Surrogate-model predictions

## zincblende InP, phosphorus-site oxygen complexed with indium-site antimony
estimated HSE results
remark: shallow levels aren't counted
transition level above valence band (+1/0): 1.08 eV

## beta-Ga2O3, gallium-site potassium complexed with gallium-site lithium
surrogate HSE results
remark: shallow levels aren't counted
transition level above valence band (-3/-4): 3.02 eV

## c-BN, nitrogen-site carbon complexed with boron-site tungsten
ML-predicted HSE results
remark: shallow levels aren't counted
transition level above valence band (+2/+1): 2.63 eV

## cubic Y2O3, oxygen-site sulfur complexed with yttrium-site silicon
surrogate HSE results
remark: shallow levels aren't counted
transition level above valence band (+3/+1): 1.71 eV

## theta-Al2O3, oxygen-site carbon complexed with oxygen-site nitrogen
ML-predicted HSE results
remark: shallow levels aren't counted
transition level above valence band (0/-1): 3.56 eV

## monoclinic HfO2 (space group P21/c), Lu on Hf's site next to N on O's site
surrogate HSE results
remark: shallow levels aren't counted
transition level above valence band (+5/+4): 0.33 eV

## anatase TiO2 (space group No. 141), oxygen vacancy complexed with carbon at an interstitial site
ML-HSE results
remark: shallow levels aren't counted
transition level above valence band (+2/+1): 3.32 eV

## ZrSiO4 (space group I41/amd), As on O's site next to Fe on Zr's site
ML-HSE results
remark: shallow levels aren't counted
transition level above valence band (+3/+2): 1.39 eV

## hafnium zirconium oxide (HfZrO4) (space group No. 7), zirconium-site potassium complexed with hydrogen at an interstitial site, compositionally ordered alloy
ML-predicted HSE results
remark: shallow levels aren't counted
transition level above valence band (-2/-4): 4.28 eV

## cubic Sc2O3 (space group Ia-3), As on O's site next to Zn on Sc's site
surrogate HSE results
remark: shallow levels aren't counted
transition level above valence band (-1/-2): 3.16 eV

## 3C-SiC, carbon-site beryllium complexed with carbon-site chlorine
estimated HSE results
remark: shallow levels aren't counted
transition level above valence band (+1/0): 2.09 eV

## monoclinic ZrO2 (space group No. 14), zirconium-site carbon complexed with cobalt at an interstitial site
ML-HSE results
remark: shallow levels aren't counted
transition level above valence band (-1/-2): 4.3 eV